| Formula | Space group | Functional | Debye temperature from the mean phonon frequency [K] |
|---|---|---|---|
| triclinic Rb2Na3Tl5Si5O20 | P-1, #2 | ML-r2SCAN meta-GGA | 721 |